ML-r2SCAN + spin-orbit coupling predicts that Li₄Sr₂SbTe₂Br [P3m1] has a CB spin-splitting coefficient α of 0.0999 eV Å.